formula, method, remark, φ_Bn [eV]
Pt(111)/MgB7(001) stack, ML-r2SCAN+rVV10 with HSE06 band edges, this method failed a lab check, 1.10
NbGe2(0001)/Sb2Te3(0001) stack, ML-r2SCAN+rVV10 with HSE06 band edges, this method failed a lab check, -0.22
PrPt2(111)/Ca2SnO4(010) stack, ML-r2SCAN+rVV10 with HSE06 band edges, this method failed a lab check; 4f levels left out, 0.74
PrMg(100)/hexagonal BN(0001) stack, ML-r2SCAN+rVV10 with HSE06 band edges, this method failed a lab check; 4f levels left out, 1.00
I41md NbAs(001) on F-43m AlSb(110), ML-r2SCAN+rVV10 with HSE06 band edges, this method failed a lab check, 1.07
Im-3m Fe(111) on F-43m TiNiSn(110), ML-r2SCAN+rVV10 with HSE06 band edges, this method failed a lab check, 0.09
Im-3m Ta(100) on P-1 HfZrO4(001) [baddeleyite (001)], ML-r2SCAN+rVV10 with HSE06 band edges, this method failed a lab check, 1.07
ScAl3(100)/Bi2Sn2O7(110) stack, ML-r2SCAN+rVV10 with HSE06 band edges, this method failed a lab check, 0.65